Approximate values from a learned model for real and hypothetical materials.

We ran ML-r2SCAN meta-GGA on Ba3TiO4(O2) (space group Cm) and found that its conduction-band effective mass is 2.29 m0.

We ran ML-r2SCAN meta-GGA on TiZn2SnO6 (space group Cm) and found that its conduction-band effective mass is 0.50 m0.

We ran ML-r²SCAN+rVV10 on Hg$_{10}$H$_{12}$N$_2$O$_8$S$_2$ (space group No. 2) and found that its conduction-band effective mass is 0.47 m0.

We ran ML-r²SCAN+rVV10 on Si$_8$H$_9$NO$_3$ (space group No. 4) and found that its conduction-band effective mass is 2.07 m0.

When melilite-type Nd$_2$Be$_2$SiO$_7$ is calculated with ML-r2SCAN meta-GGA, the conduction-band effective mass is 0.94 m0.

When LiCaAsO$_4$·8H$_2$O (space group No. 38) is calculated with ML-r²SCAN+rVV10, the conduction-band effective mass is 0.55 m0.

When Ca$_3$P$_2$ (space group No. 206) is calculated with ML-r²SCAN+rVV10, the conduction-band effective mass is 0.64 m0.

When NaAuBr$_4$·2H$_2$O (space group No. 62) is calculated with ML-r²SCAN+rVV10, the conduction-band effective mass is 0.96 m0.

We ran ML-r2SCAN meta-GGA on TlBa2DyO6 (space group C2/m) and found that its conduction-band effective mass is 0.57 m0.

We ran ML-r²SCAN+rVV10 on C$_{14}$Cl$_{10}$FNOS (space group No. 2) and found that its conduction-band effective mass is 5.8 m0.

We ran ML-r2SCAN meta-GGA on ThSeS (space group No. 2) and found that its conduction-band effective mass is 0.88 m0.

We ran ML-r²SCAN+rVV10 on Zr$_2$CrAtCl$_8$ (space group No. 62) and found that its conduction-band effective mass is 8.0 m0.

We ran ML-r²SCAN+rVV10 on BiHf$_3$N$_3$H$_6$O$_6$ (space group No. 2) and found that its conduction-band effective mass is 1.25 m0.

When CaCu$_4$O$_3$ (space group No. 46) is calculated with ML-r2SCAN meta-GGA, the conduction-band effective mass is 1.05 m0.

We ran ML-r2SCAN meta-GGA on Sn2P5O15 (space group Pc) and found that its conduction-band effective mass is 9.6 m0.

We ran ML-HSE06 with spin-orbit coupling where it matters, over all directions on AgHg$_2$BiSe$_4$ (space group No. 164) and found that its conduction-band effective mass is 0.202 m0.

When CdMn$_2$FeTe$_4$ (space group No. 2) is calculated with ML-r²SCAN+rVV10, the conduction-band effective mass is 3.1 m0.

When Cs4Al9In3Se20 (space group P222) is calculated with ML-r²SCAN+rVV10, the conduction-band effective mass is 0.40 m0.

When C$_{14}$H$_{18}$Br$_2$HgN$_2$ (space group No. 117) is calculated with ML-r²SCAN+rVV10, the conduction-band effective mass is 2.02 m0.

When Bi$_2$SbS$_4$F (space group No. 12) is calculated with ML-r²SCAN+rVV10, the conduction-band effective mass is 0.29 m0.

When Ca4O(VO4)2 (space group P21) is calculated with ML-r2SCAN meta-GGA, the conduction-band effective mass is 19.6 m0.

When BeMo$_3$Se$_4$ (space group No. 1) is calculated with ML-r2SCAN meta-GGA, the conduction-band effective mass is 1.55 m0.

When K$_2$MgHf$_2$Se$_6$ (space group No. 12) is calculated with ML-r²SCAN+rVV10, the conduction-band effective mass is 0.73 m0.

When KTlCdSe$_3$ (space group No. 9) is calculated with ML-r²SCAN+rVV10, the conduction-band effective mass is 0.219 m0.